Estimates, from a fitted model

Columns: ML-estimated Debye temperature θ_D [kelvin]; ML-estimated thermal conductivity [W/(cm K)]; ML-estimated linear thermal expansion coefficient [10⁻⁶ K⁻¹]
Er-Ga-Pt compound ErGa$_2$Pt$_5$, 249 0.192 11.4
Ba3Ge2P4, 266 0.0163 11.7
Fe$_{0.87}$Co$_{0.13}$Sb$_2$S$_4$, 241 0.0135 13.7
Rb-Hg-W compound Rb$_2$HgW$_3$, 159 0.105 18.0
Zn$_2$GeS$_4$, 317 0.0353 8.4
Ge$_{41}$Mo$_8$, 407 0.109 11.9
Sb$_7$W$_3$, 269 0.064 9.9
TaSe$_{1.38}$Te$_{0.62}$, 171 0.051 10.8